Estimates, from a fitted model

Columns: ML-estimated elastic stiffness c_11 [gigapascals]; ML-estimated bulk modulus [GPa]; ML-estimated enthalpy of formation [eV/atom]; ML-estimated mean atomic volume [Å³/atom]
CsPdF3: 80 51 -2.21 17.7
F0.5Hf0.5: 190 101 -2.21 15.2
HoPt2Sb2C: 200 135 -0.58 19.2
Ga8Sn2GeO18: 200 160 -2.15 11.5
Be0.4Nb0.6O3Pb: 160 102 -2.24 12.9
DyMg4Cr2Si6 (P6/mmm, No. 191): 190 91 -0.30 16.7
Y6Te3CF13: 120 68 -3.54 16.6
Ga2Ti2Se2O5: 200 85 -2.28 15.1